Approximate values from a learned model for materials that may not exist (not calculations):

[ML-DFT (r2SCAN)] IrNiV2Nb2Hf2 (space group Cm, no. 8): predicted VBM–CBM gap = 0.00 eV
[ML-r²SCAN+D3] a-Ge24As25Se51 (remark: a learned potential made the glass): predicted band gap E_g excluding band-tail states = 1.56 eV
[ML-r²SCAN+rVV10] CrCsP2Se7 (space group C2, no. 5): effective mass (holes) = 3.3 m0
[ML-hybrid DFT (HSE06)] In2AgPSe2 (space group I-4m2, no. 119), interstitial H (H(i)) (remark: further charges may be stable): charge-state transition level (+/0) referenced to the VBM = 0.88 eV